Estimates for ideal, clean interfaces

We ran ML-predicted r2SCAN+rVV10 on I4_1/amd BaCu2O2(100) deposited on P6_3/mmc InGaO3(0001) and found that its work of separation is 1.1 J m⁻².

When Pnma Sr2Sn(100) deposited on I-42m NiSi3P4(100) is calculated with ML-predicted r2SCAN+rVV10, the work of separation is 1.6 J m⁻².

We ran ML-predicted r2SCAN+rVV10 on Cmcm BaPd(010) deposited on P4_2/mnm RuIn3(001) (remark: this method failed a lab check: work of separation) and found that its work of separation is 1.4 J m⁻².

We ran ML-predicted r2SCAN+rVV10 on Pm-3m FeCo(110) deposited on Immm V3B4(001) and found that its work of separation is 4.8 J m⁻².

When I4/mmm SnF4(001) deposited on P4_32_12 Cu2S(101) is calculated with ML-predicted r2SCAN+rVV10, the work of separation is 0.4 J m⁻².

We ran ML-predicted r2SCAN+rVV10 on Fm-3m TiC(100) deposited on P6_3mc GaN(10-10) (remark: this method failed a lab check: work of separation) and found that its work of separation is 1.7 J m⁻².

When F-43m CdS(110) deposited on P4mm BaTiO3(110) is calculated with ML-predicted r2SCAN+rVV10, the work of separation is 1.1 J m⁻².

When P6_3/mmc Ti2AlN(0001) deposited on R-3m RbYS2(0001) is calculated with ML-predicted r2SCAN+rVV10 (remark: this method failed a lab check: work of separation), the work of separation is 0.3 J m⁻².

When Fm-3m ThGe(100) deposited on P6_3/mmc PtSn(10-10) is calculated with ML-predicted r2SCAN+rVV10, the work of separation is 1.8 J m⁻².

We ran ML-predicted r2SCAN+rVV10 on P-3m1 CaI2(0001) deposited on I4/mmm Rb2HgO2(101) and found that its work of separation is 0.1 J m⁻².

We ran ML-predicted r2SCAN+rVV10 on Pm-3m YbHg(111) deposited on I4/mmm Gd2BiO2(103) and found that its work of separation is 1.1 J m⁻².

We ran ML-predicted r2SCAN+rVV10 on Fm-3m HgPo(100) deposited on Fm-3m Li3Sb(100) (remark: this method failed a lab check: work of separation) and found that its work of separation is 1.3 J m⁻².